Task: estimate the ML-r2SCAN result for Sr5Ca9SnN6F14 in P2/c.
Answer: volume 15.6 Å³ per atom

Task: estimate the ML-vdW-DF3-opt2 result for Y2UIn6BC2 in Imm2.
Answer: volume 20.9 Å³ per atom

Q: What does ML-r2SCAN give for Y₅AgTi₄ in P4/mmm?
A: The volume is 24.7 Å³ per atom.

Q: What does ML-r2SCAN give for NiBe₃₂Te₃₂ in R3m?
A: The volume is 22.5 Å³ per atom.

Q: What does ML-r2SCAN give for Ir₂Ti₁₄O₃ in C2/m?
A: The volume is 14.1 Å³ per atom.

Q: What does ML-r²SCAN+rVV10 give for ordered Ba₁.₅Sr₀.₅Zn in P4mm?
A: The volume is 40.6 Å³ per atom.

Q: What does ML-r2SCAN give for La₂CaO₂F₄ in I4/mmm?
A: The volume is 14.8 Å³ per atom.

Task: estimate the ML-r2SCAN result for Bi₈Zr₃Sc₂Y₃ in R-3m.
Answer: volume 28.2 Å³ per atom

Task: estimate the ML-r2SCAN result for AlCeSb in P4₂/mmc.
Answer: volume 27.2 Å³ per atom

Task: estimate the ML-r2SCAN result for Ta16Cu2HgS34 in P-1.
Answer: volume 20.8 Å³ per atom

Task: estimate the ML-r²SCAN+rVV10 result for Bi₆GaIn₂Cr₃ in Cm.
Answer: volume 26.5 Å³ per atom

Task: estimate the ML-r2SCAN result for WTa₅As₂ in Immm.
Answer: volume 17.3 Å³ per atom

Q: What does ML-r²SCAN+U give for KCrP2O5S2 in C2?
A: The volume is 16.9 Å³ per atom.

Q: What does ML-r²SCAN+rVV10 give for AcSc₂Na₃Te₆ in C2/m?
A: The volume is 31.0 Å³ per atom.

Task: estimate the ML-r²SCAN+U result for In₂Mn₃SbP₆O₂₄ in P1.
Answer: volume 12.4 Å³ per atom

Q: What does ML-r²SCAN+rVV10 give for Re2Ga in I4/mmm?
A: The volume is 14.2 Å³ per atom.

Task: estimate the ML-vdW-DF3-opt2 result for Sn₃Ag₃Y₃As₄S₁₈ in P4/nmm.
Answer: volume 23.4 Å³ per atom

Q: What does ML-r2SCAN give for RuLaSr₂O₆ in Fm-3m?
A: The volume is 15.0 Å³ per atom.

Task: estimate the ML-r²SCAN+rVV10 result for hafnium molybdate in P-3m1.
Answer: volume 15.7 Å³ per atom

Q: What does ML-r2SCAN give for KB4CN3 in P-31m?
A: The volume is 12.6 Å³ per atom.

Task: estimate the ML-r²SCAN+rVV10 result for La3CBi in Cmmm.
Answer: volume 28.4 Å³ per atom

Q: What does ML-r²SCAN+rVV10 give for C₁₂H₆O₂S₂ in P2₁/c?
A: The volume is 10.9 Å³ per atom.

Q: What does ML-r2SCAN give for MnCo2NiN in P4/mmm?
A: The volume is 10.5 Å³ per atom.

Task: estimate the ML-r2SCAN result for Ga₃Ni₂Zn₃ in Pnma.
Answer: volume 14.1 Å³ per atom